Estimated by a model fitted to DFT

formula  functional  remark  result
Pnma NiSi(111) on I4/m Hf5Te4(110)  ML-estimated r2SCAN+rVV10  -  work per unit area to separate the interface into two free surfaces 2.01 J/m2
rosiaite-type PbSb2O6(10-12)/cubic SrO(100)  ML-estimated r2SCAN+rVV10  -  work per unit area to separate the interface into two free surfaces 1.13 J/m2
hexagonal PtSb(10-10)/cubic Mo3Si(110)  ML-estimated r2SCAN+rVV10  -  work per unit area to separate the interface into two free surfaces 3.3 J/m2
fcc Co(100)/trigonal SrMg2N2(10-11)  ML-estimated r2SCAN+rVV10  this method failed a lab check: work of separation  work per unit area to separate the interface into two free surfaces 0.94 J/m2
C2/c CaAl4O7(110) on P4/nmm CaHI(001)  ML-estimated r2SCAN+rVV10  -  work per unit area to separate the interface into two free surfaces 0.28 J/m2
P-421c Pd4Se(001) on Pnma Sb2Se3(100)  ML-estimated r2SCAN+rVV10  this method failed a lab check: work of separation  work per unit area to separate the interface into two free surfaces 1.84 J/m2
Fm-3m ScS(100) on Pm-3m FeNi3(100)  ML-estimated r2SCAN+rVV10  -  work per unit area to separate the interface into two free surfaces 2.5 J/m2
P63mc CdBr2(0001) on Fm-3m HgF2(111)  ML-estimated r2SCAN+rVV10  -  work per unit area to separate the interface into two free surfaces 0.37 J/m2
tetragonal CuInSe2(110)/tetragonal LaOF(100)  ML-estimated r2SCAN+rVV10  -  work per unit area to separate the interface into two free surfaces 1.11 J/m2
CsCl-type HoHg(110)/cubic In2O3(110)  ML-estimated r2SCAN+rVV10  this method failed a lab check: work of separation  work per unit area to separate the interface into two free surfaces 3.29 J/m2
hexagonal Nb3Te4(10-10)/α-Ti3AlC2(0001)  ML-estimated r2SCAN+rVV10  -  work per unit area to separate the interface into two free surfaces 2.43 J/m2
Fm-3m ThP(100) on Fd-3m LiGa(110)  ML-estimated r2SCAN+rVV10  -  work per unit area to separate the interface into two free surfaces 1.18 J/m2
film of Ir(001) on Mo2B(101)  ML-estimated r2SCAN+rVV10  this method has passed no lab check, and failed one on pairs that react  reversible work per unit area to separate the interface into two free surfaces 6.04 J/m2
cubic ScPt3(111)/rhombohedral PdCoO2(01-15)  ML-estimated r2SCAN+rVV10  -  work per unit area to separate the interface into two free surfaces 2.72 J/m2
monoclinic Sr2Ru3O10(10-1)/rock-salt PaAs(100)  ML-estimated r2SCAN+rVV10  -  work per unit area to separate the interface into two free surfaces 4.99 J/m2
hexagonal Pt2Si3(10-10)/tetragonal TiAl(001)  ML-estimated r2SCAN+rVV10  -  work per unit area to separate the interface into two free surfaces 4.02 J/m2
P4/nmm PbBrF(001) on F-43m InAs(100)  ML-estimated r2SCAN+rVV10  -  work per unit area to separate the interface into two free surfaces 0.49 J/m2
B2 HoRh(110)/hexagonal LaCu2(10-11)  ML-estimated r2SCAN+rVV10  -  work per unit area to separate the interface into two free surfaces 2.41 J/m2
cubic TiIr3(111)/cubic RbF(100)  ML-estimated r2SCAN+rVV10  this method failed a lab check: work of separation  work per unit area to separate the interface into two free surfaces 0.6 J/m2
I4/mmm In(101) on Fd-3m ZnCr2O4(110)  ML-estimated r2SCAN+rVV10  this method failed a lab check: work of separation  work per unit area to separate the interface into two free surfaces 1.3 J/m2
Fm-3m HgPo(100) on Cmcm YGe3(010)  ML-estimated r2SCAN+rVV10  -  work per unit area to separate the interface into two free surfaces 1.95 J/m2
fcc Pd(110)/orthorhombic Ni2Ge(100)  ML-estimated r2SCAN+rVV10  -  work per unit area to separate the interface into two free surfaces 3.97 J/m2
orthorhombic SrSn(111)/cubic SiC2N4(100)  ML-estimated r2SCAN+rVV10  this method failed a lab check: work of separation  work per unit area to separate the interface into two free surfaces 0.9 J/m2
hexagonal TaSi2(10-11)/antifluorite Ir2P(111)  ML-estimated r2SCAN+rVV10  -  work per unit area to separate the interface into two free surfaces 3.75 J/m2